Estimates from a network trained on simulations for materials that may not exist (not first-principles results)

We ran ML-r2SCAN+rVV10 on amorphous Al-Hf-Si-La-O-N (cation ratio Al:Hf:Si:La = 65:16:14:5, N/(N+O) = 0.07) (remark: a learned potential made the glass) and found that its volumetric mass density is 4.50 g/cm3.
We ran ML-r2SCAN+rVV10 on amorphous 80.2Nb2O5-19.8HfO2 (mol%) (remark: a learned potential made the glass) and found that its volumetric mass density is 4.57 g/cm3.
When amorphous Ti$_{0.75}$Hf$_{0.21}$Y$_{0.04}$O$_x$ is calculated with ML-r2SCAN+rVV10 (remark: a learned potential made the glass), the volumetric mass density is 5.27 g/cm3.
We ran ML-r2SCAN+rVV10 on amorphous La–Ta–Te (37 at.% La, 17 at.% Ta and 46 at.% Te) (remark: a learned potential made the glass) and found that its volumetric mass density is 7.29 g/cm3.
When amorphous Hf68Al25La3Si4 oxide is calculated with ML-r2SCAN+rVV10 (remark: a learned potential made the glass), the volumetric mass density is 7.87 g/cm3.
When amorphous Al93Si4Zr3 oxide is calculated with ML-r2SCAN+rVV10 (remark: a learned potential made the glass), the volumetric mass density is 3.24 g/cm3.
We ran ML-r2SCAN+rVV10 on amorphous Si$_{0.55}$B$_{0.38}$Al$_{0.07}$O$_x$ (remark: a learned potential made the glass) and found that its volumetric mass density is 2.08 g/cm3.
When amorphous Si-Mg-O-N (cation ratio Si:Mg = 94:6, N/(N+O) = 0.17) is calculated with ML-r2SCAN+rVV10 (remark: a learned potential made the glass), the volumetric mass density is 2.43 g/cm3.
When amorphous Ga–Ge–Si (8 at.% Ga, 87 at.% Ge and 5 at.% Si) is calculated with ML-r2SCAN+rVV10 (remark: a learned potential made the glass), the volumetric mass density is 5.28 g/cm3.
We ran ML-r2SCAN+rVV10 on amorphous Sb39Ge4Se57 (remark: a learned potential made the glass) and found that its volumetric mass density is 5.17 g/cm3.
We ran ML-r2SCAN+rVV10 on amorphous Sn63Zn28In9 oxide (remark: a learned potential made the glass) and found that its volumetric mass density is 6.44 g/cm3.
When amorphous Zn$_{0.5}$Si$_{0.3}$In$_{0.12}$Al$_{0.08}$O$_x$ is calculated with ML-r2SCAN+rVV10 (remark: a learned potential made the glass), the volumetric mass density is 4.42 g/cm3.
We ran ML-r²SCAN on amorphous Ga66Si22B12 (remark: a learned potential made the glass) and found that its volumetric mass density is 5.15 g/cm3.
We ran ML-r2SCAN+rVV10 on amorphous Hf–La–P–Se (44 at.% Hf, 31 at.% La, 8 at.% P and 17 at.% Se) (remark: a learned potential made the glass) and found that its volumetric mass density is 9.21 g/cm3.
When amorphous BSrO$_x$ (B:Sr = 94:6) is calculated with ML-r2SCAN+rVV10 (remark: a learned potential made the glass), the volumetric mass density is 2.19 g/cm3.
When amorphous Si-Al-Ba-O-N (cation ratio Si:Al:Ba = 65:21:14, N/(N+O) = 0.2) is calculated with ML-r2SCAN+rVV10 (remark: a learned potential made the glass), the volumetric mass density is 3.12 g/cm3.
We ran ML-r²SCAN on amorphous Ni–W–Si (75 at.% Ni, 4 at.% W and 21 at.% Si) (remark: a learned potential made the glass) and found that its volumetric mass density is 8.68 g/cm3.
When amorphous W69Zn31 is calculated with ML-r²SCAN (remark: a learned potential made the glass), the volumetric mass density is 15.77 g/cm3.
When amorphous SnNbO$_x$ (Sn:Nb = 83:17) is calculated with ML-r2SCAN+rVV10 (remark: a learned potential made the glass), the volumetric mass density is 6.20 g/cm3.
We ran ML-r²SCAN on amorphous Ti–Zr (72 at.% Ti and 28 at.% Zr) (remark: a learned potential made the glass) and found that its volumetric mass density is 5.25 g/cm3.
We ran ML-r²SCAN on amorphous Fe–Mo–Al–Si (52 at.% Fe, 25 at.% Mo, 16 at.% Al and 7 at.% Si) (remark: a learned potential made the glass) and found that its volumetric mass density is 7.40 g/cm3.
We ran ML-r²SCAN on amorphous Fe–Y–Si–P (84 at.% Fe, 3 at.% Y, 10 at.% Si and 3 at.% P) (remark: a learned potential made the glass) and found that its volumetric mass density is 7.08 g/cm3.
When amorphous Al$_{0.52}$Ge$_{0.26}$Na$_{0.19}$Ti$_{0.03}$O$_x$ is calculated with ML-r2SCAN+rVV10 (remark: a learned potential made the glass), the volumetric mass density is 3.35 g/cm3.
We ran ML-r2SCAN+rVV10 on amorphous tin germanium oxide (Ge/(Sn+Ge) = 0.31) (remark: a learned potential made the glass) and found that its volumetric mass density is 5.87 g/cm3.